Estimates from a network trained on simulations for materials that may not exist:

Q: What does ML-r²SCAN give for GdLaO3 (space group R-3)?
A: The highest polar LO phonon frequency is 560 cm^-1.

Q: What does ML-r²SCAN and HSE06 give for Cu2AsO3(PO4) (space group Cm)?
A: The highest polar LO phonon frequency is 1179 cm^-1.

Q: What does ML-r²SCAN give for MgZrGa2MoN6 (space group P1)?
A: The highest polar LO phonon frequency is 895 cm^-1.

Q: What does ML-r²SCAN+U and PBEsol+U give for Ca2CrMgO6 (space group P42/mnm)?
A: The highest polar LO phonon frequency is 783 cm^-1.

Task: estimate the ML-r²SCAN+U and HSE06 result for BeCaP2O7 (space group P-1).
Answer: highest polar LO phonon frequency 1296 cm^-1

Task: estimate the ML-r²SCAN and HSE06 result for Cu3In4SrAs4O20 (space group P2_1/c).
Answer: highest polar LO phonon frequency 898 cm^-1

Q: What does ML-r²SCAN give for CoCuS2 (space group R-3m)?
A: The highest polar LO phonon frequency is 445 cm^-1.

Task: estimate the ML-r²SCAN result for K3TeF (space group R3).
Answer: highest polar LO phonon frequency 273 cm^-1

Q: What does ML-r²SCAN give for BaInTaO5 (space group P-62m)?
A: The highest polar LO phonon frequency is 811 cm^-1.

Q: What does ML-r²SCAN give for RbYSiS4 (space group P6222)?
A: The highest polar LO phonon frequency is 574 cm^-1.

Task: estimate the ML-r²SCAN+rVV10 and r²SCAN result for BaN2H14B2 (space group Pnc2).
Answer: highest polar LO phonon frequency 3251 cm^-1

Task: estimate the ML-r²SCAN and HSE06 result for MgF2 (space group P4_2/mnm).
Answer: highest polar LO phonon frequency 651 cm^-1

Task: estimate the ML-r²SCAN result for KV(HPO3)2 (space group Cmc21).
Answer: highest polar LO phonon frequency 2608 cm^-1

Q: What does ML-r²SCAN+rVV10 and r²SCAN give for NaDyTe2 (space group R-3m)?
A: The highest polar LO phonon frequency is 184 cm^-1.

Q: What does ML-r²SCAN give for Rb2AgHoF6 (space group I4/m)?
A: The highest polar LO phonon frequency is 489 cm^-1.

Task: estimate the ML-r²SCAN result for Ti4Sc2O11 (space group C2/c).
Answer: highest polar LO phonon frequency 872 cm^-1

Task: estimate the ML-PBEsol+U result for TaMgO4 (space group P2/c).
Answer: highest polar LO phonon frequency 856 cm^-1

Task: estimate the ML-r²SCAN result for Al7KSi2F30 (space group R-3m).
Answer: highest polar LO phonon frequency 918 cm^-1

Q: What does ML-r²SCAN give for U2Na2GeO8F2 (space group Pmc2_1)?
A: The highest polar LO phonon frequency is 950 cm^-1.

Q: What does ML-r²SCAN and r²SCAN+rVV10 give for Ca2Ra2TeS3 (space group Immm)?
A: The highest polar LO phonon frequency is 305 cm^-1.

Q: What does ML-r²SCAN and r²SCAN+rVV10 give for MgZnSe2 (space group Pnma)?
A: The highest polar LO phonon frequency is 348 cm^-1.

Q: What does ML-r²SCAN+U and PBEsol+U give for CeMnS3 (space group P-3m1)?
A: The highest polar LO phonon frequency is 318 cm^-1.

Q: What does ML-r²SCAN+rVV10 and r²SCAN give for MgAs2F12 (space group P-1)?
A: The highest polar LO phonon frequency is 800 cm^-1.

Q: What does ML-r²SCAN+rVV10 and r²SCAN give for SnK2Cl6 (space group Fm-3m)?
A: The highest polar LO phonon frequency is 337 cm^-1.